Within ML-r2SCAN+rVV10, a (0001)-oriented rhombohedral Hg₂Te surface (R3m, No. 160) is found to have a work function of 4.7 eV. Within ML-r2SCAN+rVV10 with HSE06 band edges, a ZrOS(110)/LiCoO₂(0001) junction is found to have a VBO (ZrOS − LiCoO₂) of -0.6 eV. a (100)-oriented monoclinic Ba₂O₁₀W₃ surface (C2/m, No. 12) was studied in ML-DFT (r2SCAN), where its work function equals 3.5 eV. Within ML-DFT (r2SCAN), Pb5ZrPt4O15 (Cmm2) is found to have a static εr of 29. tetragonal Mg₂O₄Pt (P4₃22, No. 95) was studied in ML-DFT (r2SCAN), where its E_form equals -2.0 eV atom⁻¹. Within ML-DFT (r2SCAN), a (010)-oriented orthorhombic Co₂O₈Re₃ surface (Pmn2₁, No. 31) is found to have a surface energy γ of 1.2 J/m^2. a (0001)-oriented hexagonal Br₃MgRb surface (P6₃/mmc, No. 194) (from the bulk band edges) was studied in ML-hybrid DFT (HSE06), where its ionisation energy equals 7.0 eV. The (111) surface of CaMgSnS4 (P2/m) was studied in ML-DFT (r2SCAN), where its ionisation energy equals 5.9 eV.